Cs2VIBr5 (No. 107)
functional: ML-HSE06
estimated bandgap: 1.28 eV

LaY2Te3 (P-3m1)
functional: ML-HSE06
estimated bandgap: 0.00 eV

bismuth cobalt gallium oxide BiCo2GaO5 (No. 63)
functional: ML-HSE06
estimated bandgap: 2.81 eV

Na4Al2SbTe2I3 (No. 115)
functional: ML-DD-RSH-CAM with spin-orbit coupling
estimated bandgap: 2.38 eV

PaVH16C12SeO4 (P1)
functional: ML-HSE06
estimated bandgap: 3.16 eV

Tl4Ge7S3 (No. 122)
functional: ML-evGW0
estimated bandgap: 1.02 eV

LaCaSbO (No. 129)
functional: ML-HSE06
estimated bandgap: 0.73 eV

lanthanum zirconium oxide La2Zr4O11 (No. 167)
functional: ML-HSE06
estimated bandgap: 5.45 eV

TlLu(CO3)2 (C2/c)
functional: ML-HSE06
estimated bandgap: 5.78 eV

Mg2MnGe3S8 (No. 166)
functional: ML-HSE06
estimated bandgap: 0.23 eV

aluminum chromium oxide Al2Cr3O12 (No. 148)
functional: ML-HSE06
estimated bandgap: 3.64 eV

C5H7N11O6 (No. 2)
functional: ML-HSE06
estimated bandgap: 3.14 eV